Machine-learning estimates, not calculations

crystal  method  remark  ideal work of separation (W_sep) [J/m2]
NdZn(100) deposited on HfO2(010) (Pbca)  estimated r²SCAN+rVV10  this method failed a lab check: work of separation  2.23